# Estimates from a network trained on simulations for known or invented materials

With ML-r2SCAN, we obtain for orthorhombic Sc$_3$RuGa$_2$AlGe$_2$ [Amm2, No. 38] a luminous transmittance of a 10 nm thick film of 22 %.

Calculations on tetragonal SrPdAg$_2$Fe [I-4m2, No. 119] with ML-r2SCAN yield a luminous transmittance of a 10 nm thick film of 33 %.